compound, space group, system, method, remark, result
amorphous Ta20.6Al7.6Bi3.5O68.3, -, -, ML-r2SCAN+rVV10, a learned potential made the glass, density 6.97 g/cm³
F11I2O4SSc5, P43212, at 300 K, ML-DFT (r2SCAN), -, isotopically pure lattice thermal conductivity 1.98 W/(m K)
Ca2CdN2(110) slab, I4/mmm, -, ML-DFT (r2SCAN), -, ionization potential 3.67 eV
ordered In0.5Ga0.25Al0.25P, I-42m, tellurium substituting for phosphorus, ML-hybrid DFT (HSE06), further charges may be stable, transition level above valence band (+1/0) 2.13 eV
Ge9La2Ti36Zr, Cmce, -, ML-DFT (r2SCAN), -, energy of formation -0.35 eV per atom
K3Sr9PdRh3Pb16, Pc, (10-2) surface, ML-DFT (r2SCAN), -, work function 2.98 eV
"crystalline RuW on an a-HfO2 substrate, interfacial oxygen 2 nm⁻²", -, -, ML-DFT (r2SCAN), a learned potential made the glass, unrelaxed work of separation 2.72 J/m²
Ag2CdIn4Li6Sn2, C2/m, -, ML-r2SCAN+rVV10, -, shear modulus 23.3 GPa
Ag2MgSr8, C2/m, -, ML-DFT (r2SCAN), -, shear modulus 7.3 GPa
BGeRh4SnZr2, R-3m, -, ML-DFT (r2SCAN), -, plasma frequency 3.24 eV
NiW(110) slab, P21/m, -, ML-RPBE, -, adsorption energy of N by RPBE -1.39 eV
Fe6O8Sc, C2/m, -, ML-DFT (r2SCAN), -, bulk modulus 172 GPa